Estimated by a model fitted to DFT

Task: estimate the ML-estimated r2SCAN+rVV10 result for Cu(111)/CaWO₄(001) (scheelite type) (remark: this method failed a lab check: a work of adhesion's change between two substrates).
Answer: ideal work of separation (W_sep) 0.53 J/m2

Task: estimate the ML-estimated r2SCAN+rVV10 result for Pnma IrSi(011) on Fm-3m LaSe(100).
Answer: separation work 2.05 J/m2

Task: estimate the ML-estimated r2SCAN+rVV10 result for F-43m BP(100) on P212121 Ag2SiO3(001).
Answer: separation work 3.03 J/m2

Q: What does ML-estimated r2SCAN+rVV10 give for PtGe(001) grown on Co₃O₄(100) (remark: this method failed a lab check: work of separation)?
A: The separation work is 2.46 J/m2.

Q: What does ML-estimated r2SCAN+rVV10 give for WN(101̄0) grown on GdSb(100)?
A: The separation work is 1.66 J/m2.

Q: What does ML-estimated r2SCAN+rVV10 give for ilmenite-type CaSnO₃(011̄2) grown on SiC(111)A [F4̄3m]?
A: The separation work is 2.93 J/m2.

Q: What does ML-estimated r2SCAN+rVV10 give for Y(0001)/W₂C(101) (ζ-Fe2N type) (remark: this method has passed no lab check, and failed one on pairs that react)?
A: The ideal work of separation (W_sep) is 3.81 J/m2.

Q: What does ML-estimated r2SCAN+rVV10 give for TaN(101̄0) [P6̄m2] grown on LaAsTe(100) (remark: this method failed a lab check: work of separation)?
A: The separation work is 0.9 J/m2.

Q: What does ML-estimated r2SCAN+rVV10 give for SrAg₅(112̄1) grown on Nb₃B₂(100)?
A: The separation work is 2.45 J/m2.

Task: estimate the ML-estimated r2SCAN+rVV10 result for Tb(0001) grown on WB(001).
Answer: separation work 3.84 J/m2

Task: estimate the ML-estimated r2SCAN+rVV10 result for Pt(110) grown on Cu₂GeTe₃(010).
Answer: separation work 2.34 J/m2

Task: estimate the ML-estimated r2SCAN+rVV10 result for Zr₅Ge₃(101̄0) grown on TaB(010).
Answer: separation work 4.65 J/m2

Task: estimate the ML-estimated r2SCAN+rVV10 result for TaB₂(0001) grown on ThNi₂(0001).
Answer: separation work 5.21 J/m2

Task: estimate the ML-estimated r2SCAN+rVV10 result for BaPd(111) grown on Ta₃N₅(001) (remark: this method failed a lab check: work of separation).
Answer: separation work 2.03 J/m2

Q: What does ML-estimated r2SCAN+rVV10 give for Cmcm Ta3N5(001) on I-42d CuAlS2(110)?
A: The separation work is 1.63 J/m2.

Q: What does ML-estimated r2SCAN+rVV10 give for V(110)/TiC(001) (rock salt type) (remark: this method has passed no lab check, and failed one on pairs that react)?
A: The ideal work of separation (W_sep) is 4.33 J/m2.

Q: What does ML-estimated r2SCAN+rVV10 give for Nb₃Si₂(110) grown on Si(110) (remark: this method failed a lab check: work of separation)?
A: The separation work is 3.67 J/m2.

Task: estimate the ML-estimated r2SCAN+rVV10 result for TlErS₂(0001) grown on GaS(0001).
Answer: separation work 0.16 J/m2

Task: estimate the ML-estimated r2SCAN+rVV10 result for Ta₃N₅(001) grown on NaHoS₂(0001).
Answer: separation work 1.1 J/m2

Task: estimate the ML-estimated r2SCAN+rVV10 result for MoSi₂(110) grown on W₂C(010).
Answer: separation work 4.67 J/m2

Q: What does ML-estimated r2SCAN+rVV10 give for Hf(101̄1) grown on Tm₂O₂S(011̄1) (remark: this method failed a lab check: work of separation)?
A: The separation work is 2.6 J/m2.

Q: What does ML-estimated r2SCAN+rVV10 give for YB₆(110) grown on RbSmO₂(101̄1) (remark: this method failed a lab check: work of separation)?
A: The separation work is 1.5 J/m2.

Task: estimate the ML-estimated r2SCAN+rVV10 result for IrO₂(110) grown on Ba₅Sb₄(100) (remark: this method failed a lab check: work of separation).
Answer: separation work 2.52 J/m2

Task: estimate the ML-estimated r2SCAN+rVV10 result for C2/m Ni3Sn4(001) on P63/mmc Dy(10-11).
Answer: separation work 2.62 J/m2

Q: What does ML-estimated r2SCAN+rVV10 give for NdCd(111) grown on ZrIr₃(111)?
A: The separation work is 3.69 J/m2.

Q: What does ML-estimated r2SCAN+rVV10 give for Im-3m Nb(100) on P21/c ZrO2(11-1) (remark: this method failed a lab check: work of separation)?
A: The separation work is 2.34 J/m2.

Q: What does ML-estimated r2SCAN+rVV10 give for Li(111) grown on Os(0001)?
A: The separation work is 2.72 J/m2.

Task: estimate the ML-estimated r2SCAN+rVV10 result for TaSi₂(101̄0) grown on FeCo(110).
Answer: separation work 3.98 J/m2

Task: estimate the ML-estimated r2SCAN+rVV10 result for Cu₆Sn₅(001) grown on NbPd₃(101).
Answer: separation work 3.29 J/m2

Task: estimate the ML-estimated r2SCAN+rVV10 result for HfSe₃(001) grown on BaF₂(110).
Answer: separation work 0.25 J/m2

Q: What does ML-estimated r2SCAN+rVV10 give for Nb(110)/SiO₂(101) (α-cristobalite structure) (remark: this method failed a lab check: a work of adhesion's change between two substrates)?
A: The ideal work of separation (W_sep) is 0.7 J/m2.

Q: What does ML-estimated r2SCAN+rVV10 give for TaSb₂(001) grown on Pt(111)?
A: The separation work is 4.35 J/m2.